Estimated by a model fitted to DFT

| Crystal | Theory | Remark | Result |
|---|---|---|---|
| NbB2 (0001) grown on Cu3Al (001) | estimated r2SCAN+rVV10 | - | work of separation (WoS) 4.08 J m⁻² |
| NbAu2 (10-10) grown on Ru (10-11) | estimated r2SCAN+rVV10 | - | work of separation (WoS) 5.53 J m⁻² |
| Pt5Se4 (001) grown on tetragonal ZrO2 (001) | estimated r2SCAN+rVV10 | this method failed a lab check: work of separation | work of separation (WoS) 0.51 J m⁻² |
| Pm (0001) grown on K2Te (111) | estimated r2SCAN+rVV10 | this method failed a lab check: work of separation | work of separation (WoS) 0.53 J m⁻² |
| HoTe (100) grown on tetragonal PbTiO3 (210) | estimated r2SCAN+rVV10 | this method failed a lab check: work of separation | work of separation (WoS) 1.85 J m⁻² |
| hexagonal NbN (10-11) grown on V2MoO8 (010) | estimated r2SCAN+rVV10 | this method failed a lab check: work of separation | work of separation (WoS) 4.15 J m⁻² |
| Pt3Sn(111) on TiSi(001) (FeB structure) | estimated r2SCAN+rVV10 | this method has passed no lab check, and failed one on pairs that react | interfacial cleavage energy 3.54 J m⁻² |
| Re (0001) bonded to 4H-structured SiC (10−10) | estimated r2SCAN+rVV10 | this method failed its lab check | interfacial cleavage energy 3.62 J m⁻² |
| Li2S (110) grown on LaTaO4 (100) | estimated r2SCAN+rVV10 | - | work of separation (WoS) 1.31 J m⁻² |
| Hf (0001) grown on AlWO4 (20-1) | estimated r2SCAN+rVV10 | this method failed a lab check: work of separation | work of separation (WoS) 3.22 J m⁻² |
| Ag (111) grown on Ba2ZnN2 (001) | estimated r2SCAN+rVV10 | this method failed a lab check: work of separation | work of separation (WoS) 0.89 J m⁻² |
| RuO2 (110) grown on ZnTe (110) | estimated r2SCAN+rVV10 | this method failed a lab check: work of separation | work of separation (WoS) 0.68 J m⁻² |